formula & space group & case & theory & remark & result \\
\hline
orthorhombic Ga$_2$Mo$_3$O$_{12}$ & Pbcn & (110)-oriented surface & ML-r2SCAN meta-GGA & - & ionization potential 8.5 eV \\
tetragonal Al$_{18}$Fe$_{11}$Cu$_4$Ni$_5$ & P4/mmm & - & ML-r2SCAN meta-GGA & - & plasma energy ħω_p 2.8 eV \\
bilayer Ga2BiSe2 & - & - & ML-r2SCAN+rVV10 & this method failed a lab check & work of adhesion 0.27 J/m^2 \\
tetragonal Cu$_3$Mo$_4$W$_2$O$_{12}$ & P$\bar{4}$2$_1$m & neutral Cu vacancy defect (Vac$_{\mathrm{Cu}}$), Cu-rich conditions & ML-r2SCAN+U & - & defect formation energy 0.2 eV \\
CaSnO$_3$/PbSnO$_3$ heterojunction (substrate: Ba$_{0.5}$Pb$_{0.5}$HfO$_3$(001)) & - & - & an ML model of a dielectric-dependent hybrid + SOC & this method failed a lab check & valence band offset E$_v$(CaSnO$_3$) − E$_v$(PbSnO$_3$) -1.1 eV \\
monoclinic BiSb$_3$O$_9$ & P2$_1$/m & substitutional Sn impurity at the Bi site (Sn$_{\mathrm{Bi}}$) & ML-r2SCAN with HSE06 band edges & further charges may be stable & trap level E$_t$ − E$_v$ (0/-1) 2.3 eV \\
In0.5Ga0.5P/Al0.625Ga0.375As0.8125P0.1875 on InP(110) & - & - & ML-HSE06 + SOC & this method failed a lab check & conduction band offset E$_c$(Al$_{0.625}$Ga$_{0.375}$As$_{0.8125}$P$_{0.1875}$) − E$_c$(In$_{0.5}$Ga$_{0.5}$P) 0.3 eV \\
trigonal Sr$_{24}$Hf$_5$WO$_{36}$ & P$\bar{3}$ & - & ML-r2SCAN meta-GGA & - & electronic dielectric constant 3.7 \\
cubic Cs$_2$ScReN$_4$ & P$\bar{4}$3m & - & ML-DD-r2SCANH with spin-orbit coupling & - & predicted E$_g$ 3.4 eV \\
P-421c Pd4Se(100) on I4/mmm Ba2ZrO4(001) & - & - & ML-r2SCAN+rVV10 with HSE06 band edges & this method failed a lab check & Schottky barrier Φ$_n$ 2.2 eV \\
Ba$_4$Ta$_2$O$_9$(0001)/PbS(100) heterojunction, coincidence cell 2 & - & - & ML-r2SCAN+rVV10 with HSE06 band edges & - & valence band offset E$_v$(Ba$_4$Ta$_2$O$_9$) − E$_v$(PbS) -1.5 eV \\
cubic LiGaSi & F$\bar{4}$3m & - & ML-r2SCAN meta-GGA & - & electronic dielectric constant 17 \\
Li8Cd4Cs4Se15 & Pm & - & ML-r2SCAN meta-GGA & - & predicted E$_g$ 1.2 eV \\
triclinic ZnAl$_2$SnN$_4$ & P1 & - & ML-r2SCAN meta-GGA & - & directionally averaged lattice thermal conductivity κ$_l$ at 300 K for a monoisotopic composition (Peierls–Boltzmann equation, r2SCAN) 53 W m⁻¹ K⁻¹ \\
MoN(10$\bar{1}$0)/ZrCl$_2$(0001) & - & - & ML-r2SCAN+rVV10 with HSE06 band edges & this method failed a lab check & Schottky barrier Φ$_n$ 0.8 eV \\
amorphous B$_2$O$_3$-WO$_3$-SiO$_2$-ZnO (molar ratio 47.1:26.5:16.2:10.3) & - & - & ML-r2SCAN meta-GGA & a learned potential made the glass & DC dielectric constant 5.3 \\